Values estimated by a neural network (not first-principles results)

CsAgS$_{3}$ in C2/m, monoclinic | ML-r2SCAN+rVV10 | effective hole mass: 1.6 m₀
Pa(SO$_{4}$)$_{2}$F in P-3m1, trigonal | ML-DFT (r2SCAN) | effective hole mass: 5 m₀
C$_{9}$H$_{11}$ClN$_{2}$O in Fmm2, orthorhombic | ML-r2SCAN+rVV10 | effective hole mass: 7 m₀
Os4ZnAl6Si in P2 | ML-DFT (r2SCAN) | effective hole mass: 0.5 m₀